Values estimated by a neural network for known or invented materials (not first-principles results):

Q: What does ML-r²SCAN+rVV10 give for a-Hf0.54Si0.34Al0.12O1.94 (remark: a learned potential made the glass)?
A: The Young's modulus is 111 GPa.

Task: estimate the ML-r²SCAN+rVV10 result for a-Nb0.48Ti0.29Hf0.23O2.24 (remark: a learned potential made the glass).
Answer: Young's modulus 98 GPa

Q: What does ML-r²SCAN+rVV10 give for a-Nb0.45Ti0.3Hf0.25O2.225 (remark: a learned potential made the glass)?
A: The Young's modulus is 100 GPa.

Q: What does ML-r²SCAN+rVV10 give for a-As55Ge16Se29 (remark: a learned potential made the glass)?
A: The Young's modulus is 24.7 GPa.

Q: What does ML-r²SCAN+rVV10 give for a-SiYOxNy (Si:Y = 81:19, O:N = 77:23) (remark: a learned potential made the glass)?
A: The Young's modulus is 104 GPa.

Task: estimate the ML-r²SCAN+rVV10 result for a-Zr0.5Si0.37Ba0.13O1.87 (remark: a learned potential made the glass).
Answer: Young's modulus 87 GPa

Q: What does ML-r²SCAN+rVV10 give for a-SiHfOxNy (Si:Hf = 93:7, O:N = 84:16) (remark: a learned potential made the glass)?
A: The Young's modulus is 92 GPa.

Q: What does ML-r²SCAN+rVV10 give for amorphous La64Ta36 oxide (remark: a learned potential made the glass)?
A: The Young's modulus is 85 GPa.

Task: estimate the ML-r²SCAN+rVV10 result for amorphous Si56Ge21Y13Zn10 oxide (remark: a learned potential made the glass).
Answer: Young's modulus 67 GPa

Q: What does ML-r²SCAN+rVV10 give for a-Zr0.51Ti0.27La0.22O1.89 (remark: a learned potential made the glass)?
A: The Young's modulus is 118 GPa.

Q: What does ML-r²SCAN+rVV10 give for a-Si–N–H (77 at.% Si, 5 at.% N and 18 at.% H, 2.265 g/cc) (remark: a learned potential made the glass)?
A: The Young's modulus is 101 GPa.

Task: estimate the ML-r²SCAN+rVV10 result for a-SiYOxNy (Si:Y = 74:26, O:N = 65:35) (remark: a learned potential made the glass).
Answer: Young's modulus 122 GPa